Surrogate-model predictions

Calculations on Mg substituting for Si with a single Sn atom replacing C as its nearest neighbour in 4H-SiC with estimated HSE06 yield a Fermi-level-dependent binding energy at mid-gap of 1.04 eV.